Estimated by a model fitted to DFT

TiAl3(101) [I4/mmm] deposited on PrCd(100) [Pm-3m] by ML-estimated r2SCAN+rVV10 -> work of separation W_sep 2.6 J m⁻²
WC(11-20) [P-6m2] deposited on Pt(111) [Fm-3m] by ML-estimated r2SCAN+rVV10 -> work of separation W_sep 5.34 J m⁻²
LiCoO2(10-14) [R-3m] deposited on ZnAl2O4(110) [Fd-3m] by ML-estimated r2SCAN+rVV10 -> work of separation W_sep 1.4 J m⁻²
Rh(100) [Fm-3m] deposited on MnPt(110) [P4/mmm] by ML-estimated r2SCAN+rVV10 -> work of separation W_sep 4.55 J m⁻²